Machine-learning estimates, not calculations

| Formula | Symmetry | System | Functional | Remark | Result |
|---|---|---|---|---|---|
| hafnium(IV) oxide | Pca21 | (S(O)–Ta(Hf)) defect complex | ML-predicted HSE | shallow levels aren't counted | transition level above valence band (+1/0) 4.55 eV |
| 4H-carborundum | - | (Hf(C)–Na(i)) defect complex | estimated HSE | - | binding energy (positive if they attract) (Fermi level at the conduction band's bottom) 0.49 eV |